Estimates from a network trained on simulations for known or invented materials (not first-principles results).

amorphous Al0.9Hf0.1O1.55 on GaP was studied in ML-r2SCAN with hybrid band edges (remark: a learned potential made the glass; this method failed a lab check), where its electron barrier equals 1.84 eV.
Within ML-r2SCAN+rVV10, the Pb(001)/olivine-type Mg₂SiO₄(100) interface (remark: this method failed a lab check) is found to have a work of separation of 0.50 J/m².
Within ML-r2SCAN+rVV10 with HSE06 band edges, Pm-3m LaPd3(111) on F-43m BP(100) (remark: this method failed a lab check) is found to have an electron barrier of 1.34 eV.
triclinic Rb₂ScNaS₄ (space group P-1) was studied in ML-r2SCAN+rVV10, where its formation energy equals -1.48 eV/atom.
tetragonal TaAg₅Rh₂ (space group P-4m2) was studied in ML-r2SCAN, where its formation energy equals -0.03 eV/atom.
La6O8(O2) (space group P21/c) (temperature: 300) was studied in ML-r2SCAN, where its mean lattice thermal conductivity with one isotope of each element at 300 K by the Boltzmann equation in r2SCAN equals 1.99 W/(m K).
Within ML-r2SCAN, triclinic Ag₃Au₂ (space group P-1) is found to have a bulk modulus of 122 GPa.
Within ML-r2SCAN+rVV10, P-3m1 HfS₂(0001) deposited on I4₁/a BaWO₄(001) (remark: this method failed a lab check) is found to have a work of separation of 0.33 J/m².
Within ML-r2SCAN, hexagonal Ca₃CuSi₂AuN₆O₃ (space group P6₃/m) is found to have a shear modulus of 48.1 GPa.
CaYAu (space group C2/m) was studied in ML-r2SCAN, where its formation energy equals -0.62 eV/atom.
Within ML-DD-r2SCANH with spin-orbit coupling, rhombohedral Li₃Nb₇O₁₉ (space group R32) is found to have an estimated band gap of 4.49 eV.
Within ML-r2SCAN, Cu and Ru on each other's sites in BaCu3Ru4O12 (space group Im-3) (charge: 0) is found to have an energy to exchange two nearby atoms of 1.46 eV.
monoclinic KLaGeS₄ (space group P2₁/m) was studied in ML-r2SCAN+rVV10, where its hole mass equals 0.93 m_e.
Within ML-r2SCAN on a learned potential's paths, O migration by the interstitial mechanism in SrBi2O6 (space group P-31m) (path: the easiest) is found to have a migration barrier of 1.49 eV.
The (10-12) surface of NpZn3P3 (space group P63/mmc) was studied in ML-r2SCAN+rVV10, where its surface energy equals 0.98 J/m2.
Within ML-PBEsol + spin-orbit coupling, rhombohedral Pt₈PTe₇ (space group R3m) is found to have a resistivity at 300 K of 34.9 μΩ cm.
Within ML-r2SCANh, tetragonal ordered Mg₀.₅Hg₀.₅Te (space group I-42d) is found to have a static dielectric constant of 12.1.
Within ML-r2SCAN+rVV10, glassy Te₀.₄₁Ti₀.₃₃S₀.₂₆ (remark: a learned potential made the glass) is found to have a Young's modulus of 35.9 GPa.
Within ML-r2SCAN, orthorhombic Sc₂RhSi₃ (space group Fmmm) is found to have a formation energy of -0.89 eV/atom.
Within ML-r2SCAN+rVV10, a neutral As vacancy in As2O5 (space group Pnma) (As-rich) is found to have a formation energy of 8.54 eV.
Within ML-r2SCAN, antiperovskite Ca₃AuN (110) is found to have a work function of 2.57 eV.
triclinic SrSbF₇ (space group P-1) (calculated at 300 K) was studied in ML-r2SCAN, where its isotopically pure lattice thermal conductivity equals 0.86 W/(m K).
Within ML-HSE06 + spin-orbit coupling, the Al₀.₃₇₅Ga₀.₆₂₅P–In₀.₅Ga₀.₅P heterointerface, pseudomorphic on GaAs(001) (remark: this method failed a lab check) is found to have an electron barrier from the first layer into the second of 0.22 eV.
tetragonal PuSn₃ (space group I4/mmm) was studied in ML-r2SCAN, where its bulk modulus equals 58 GPa.